ML estimates for known or invented materials

* strontium tantalum gallium oxide (SrTaGaO5) (space group P-1): ML-HSE06 hybrid DFT estimated bandgap 5.26 eV
* Zr0.64La0.22Hf0.14O1.89 glass: ML-r2SCAN+rVV10 (remark: a learned potential made the glass) Young's modulus 123 GPa
* hafnium iron selenide (HfFeSe) (space group Imma): ML-r2SCAN meta-GGA estimated bandgap 0.00 eV
* strontium bismuth fluoride (Sr4Bi3F17) (space group P1): ML-r2SCAN, quasi-harmonic to first order α_V/3 at 300 K (r2SCAN) 19.5 ppm/°C
* Ni3Sn4(001) (C2/m) contact on ZnS(110) (F-43m): ML-r2SCAN+rVV10 with HSE06 band edges (remark: this method failed a lab check) n-SBH 1.59 eV
* Pb0.59Zr0.41O1.41 glass: ML-r2SCAN meta-GGA (remark: a learned potential made the glass) ε_s 22.0
* TlEr2W2O8(GaO4) (space group C2/c): ML-PBE0 high-frequency dielectric constant ε_∞ 4.25
* ZnS(110) (F-43m)/Cu2O(110) (Pn-3m) interface, coincidence cell 2: ML-r2SCAN+rVV10 with HSE06 band edges ΔE_v (ZnS relative to Cu2O) -1.16 eV
* AgMg2GaS4 (space group I-42m), neutral S vacancy, S-rich: ML-r2SCAN+rVV10 E_f 3.38 eV
* Cs3NbTe2Se2(210) (space group Pnma): ML-r2SCAN+rVV10 E_surf 0.25 J/m^2
* SmPtSi (space group P63/mmc): ML-r2SCAN meta-GGA electrical resistivity at 300 K 41.1 uOhm cm
* TbSbBa (space group Pnma): ML-r2SCAN meta-GGA modulus of rigidity (G) 20.2 GPa
* Sr12P6O (space group R-3): ML-r2SCAN meta-GGA ω_p 1.00 eV
* tungsten selenide (W3Se10) (space group C2), Li_Se defect: ML-HSE06 hybrid DFT (remark: further charges may be stable) transition level ε(0/−1) measured from the VBM 0.88 eV
* barium mercury nickel oxide (Ba2HgNiO6) (space group Fm-3m): ML-r2SCAN+U ω_p 2.75 eV
* YAsSe3 (space group P21/m): ML-r2SCAN+rVV10 modulus of rigidity (G) 16.8 GPa
* arsenene monolayer supported on Cu3Au(111): ML-r2SCAN+rVV10 unrelaxed W_sep 1.07 J/m^2
* amorphous SiO2/HfO2 with an oxide layer of 50% Sr and 50% U: ML-r2SCAN meta-GGA (remark: a learned potential made the glass; this method failed a lab check; the HfO2 is largely crystalline) threshold voltage shift ΔV_th -0.481 V
* yttrium zinc selenide (Y2Zn2Se5) (space group C2221), (001) face: ML-r2SCAN+rVV10 E_surf 0.62 J/m^2
* In0.24Zr0.24Te0.23Se0.29 glass: ML-r2SCAN with HSE06's shift (remark: a learned potential made the glass; this method failed a lab check) estimated optical band gap (Tauc) 1.29 eV
* Sr2ZrAl2In2CN8 (space group P-1), neutral N vacancy, N-rich: ML-r2SCAN meta-GGA E_f 2.13 eV
* a-SiO2/a-HfO2 (oxide layer: 75% Tb + 25% Tc): ML-r2SCAN meta-GGA (remark: a learned potential made the glass; this method failed a lab check; the HfO2 is largely crystalline) threshold voltage shift ΔV_th -0.350 V
* crystalline V/amorphous SiO2 interface: ML-r2SCAN meta-GGA (remark: a learned potential made the glass) rigid work of separation 2.91 J/m^2
* BaY2Mg3 (space group Immm): ML-HSE06 hybrid DFT estimated bandgap 0.00 eV
* TiSi(110) (Pnma) contact on Dy2O2Te(102) (I4/mmm): ML-r2SCAN+rVV10 with HSE06 band edges (remark: this method failed a lab check; 4f levels left out) n-SBH 0.57 eV
* GeSe(100) (Pnma)/CaSnO3(01-12) (R-3) interface, coincidence cell 4: ML-r2SCAN+rVV10 with HSE06 band edges ΔE_v (GeSe relative to CaSnO3) 3.14 eV
* Ag2ZnSnS4(001) (I-42m)/Sr3Ti2O7(001) (I4/mmm) interface: ML-r2SCAN+rVV10 (remark: this method failed a lab check) work of separation 0.76 J/m^2
* Sn0.19Se0.81 glass: ML-r2SCAN+rVV10 (remark: a learned potential made the glass) ΔE_f -0.11 eV/atom
* sodium lithium thallium fluoride (Na5LiTl2F12) (space group R3): ML-r2SCAN meta-GGA bulk modulus B 46.0 GPa
* amorphous Ge45Hf30Te17Ti8 oxide: ML-r2SCAN+rVV10 (remark: a learned potential made the glass) Young's modulus 74 GPa
* SrTiN2(001) (P4/nmm)/Ba2ZnAs2(010) (Ibam) interface: ML-r2SCAN+rVV10 (remark: this method failed a lab check) work of separation 0.61 J/m^2
* rhodium palladium boride (RhPd15B8) (space group Cm): ML-r2SCAN meta-GGA estimated bandgap 0.00 eV